Estimates, from a fitted model

Table. ML-estimated refractive index n.
Ge$_4$H$_2$O$_2$NSI: 2.34
YRhO$_3$ (Pnma): 2.74
CrCoAsC$_8$O$_8$: 1.74
Mg$_2$FeSe$_2$O$_9$: 1.78
Bi$_{0.5}$Sc$_{0.5}$BrO: 2.24
Hg3As4Se6S3: 3.31
GaFe0.8Ce0.2O3: 2.27
SrBePFO$_4$: 1.60
Ca$_4$Ta$_{1.8}$Nb$_{0.2}$O$_9$: 1.97
Mn$_{0.97}$Co$_{0.03}$CuO$_2$: 2.86
FeP$_6$C$_6$O$_4$: 1.89
F2H4IMgN: 1.60
VZn$_2$Ta$_5$O$_{17}$: 2.24
HKMoO$_5$Zn (Pnma): 1.75
MnPO$_3$F (Pnna): 1.59
RbEr$_3$BrCl$_9$: 1.71